formula  theory  remark  n-SBH [eV]
orthorhombic Fe3C (110)/rhombohedral Ge4As2Te7 (0001)  ML-r2SCAN+rVV10 with HSE06 band edges  this method failed a lab check  0.09
cubic Au (100)/orthorhombic K2PtS2 (001)  ML-r2SCAN+rVV10 with HSE06 band edges  this method failed a lab check  1.85